Y2NiSnSe6 in Pbcn
functional: ML-r²SCAN, averaged at 300 K, over all directions
average effective mass of holes: 1.03 mₑ

K7Th6F31 in P4122
functional: ML-DFT (r2SCAN)
effective mass of a hole (m*_h): 19.5 mₑ

monoclinic ZnSr3Si2O8 in C2/c
functional: ML-DFT (r2SCAN)
effective mass of a hole (m*_h): 4.4 mₑ

NaLi3Br4 in I-42m
functional: ML-r²SCAN+rVV10
effective mass of a hole (m*_h): 2.71 mₑ

triclinic Al15Mg24SbN32 in P1
functional: ML-DFT (r2SCAN)
effective mass of a hole (m*_h): 5.0 mₑ

Sb2As3Se9 in P21/c
functional: ML-r²SCAN+rVV10
effective mass of a hole (m*_h): 1.56 mₑ

monoclinic HgPbSrO2I2 in Cm
functional: ML-r²SCAN+rVV10
effective mass of a hole (m*_h): 1.36 mₑ

monoclinic MoFe10P2O20 in P21/m
functional: ML-r²SCAN+U
effective mass of a hole (m*_h): 17.3 mₑ